# Properties predicted by machine learning for known or invented materials

With ML-r²SCAN, we obtain for O4Rh2Al5 (P2/m) an unscreened plasma frequency of 3.6 eV.
With ML-r²SCAN, we obtain for DySi2Mg14 (F-43m) an intraband plasma energy at the r2SCAN level of 3.3 eV.
With ML-r2SCAN+rVV10, we obtain for SrLaPd2 (R3m) an unscreened plasma frequency of 3.3 eV.
Calculations on Sr3ZrRu2 intermetallic (P4/mmm) with ML-r²SCAN yield an unscreened plasma frequency of 2.9 eV.
With ML-r²SCAN, we obtain for MgHf2 intermetallic (I4/mmm) an unscreened plasma frequency of 3.4 eV.
Calculations on Y2PdAg4Ga3 (P-4m2) with ML-r²SCAN yield an unscreened plasma frequency of 4.9 eV.
Calculations on Y6PtCu2 intermetallic (Immm) with ML-r²SCAN yield an unscreened plasma frequency of 1.7 eV.
Calculations on Y2Fe23Ge14C2 (Pmna) with ML-r²SCAN yield an unscreened plasma frequency of 1.6 eV.
Calculations on ScTi4CN6 (P6mm) with ML-r2SCAN+rVV10 yield an unscreened plasma frequency of 2.3 eV.
Calculations on CsSr7Co7Ni4Ge10 (I4/mmm) with ML-r2SCAN+rVV10 yield an unscreened plasma frequency of 2.2 eV.
With ML-r²SCAN, we obtain for TiAl11Co14Rh intermetallic (P3m1) an unscreened plasma frequency of 2.9 eV.
Calculations on YAl2Pd2 intermetallic (I4mm) with ML-r²SCAN yield an unscreened plasma frequency of 5.6 eV.
Calculations on Zr2TaRu intermetallic (Imm2) with ML-r²SCAN yield an unscreened plasma frequency of 4.6 eV.
Calculations on ScAs2Sb (P4mm) with ML-r2SCAN+rVV10 yield an unscreened plasma frequency of 4.7 eV.
Calculations on VNiRh2 intermetallic (P4/mmm) with ML-r²SCAN yield an unscreened plasma frequency of 4.6 eV.
Calculations on lithium copper chromium telluride (LiCuCr4Te8) (F-43m) with ML-r²SCAN yield an unscreened plasma frequency of 2.1 eV.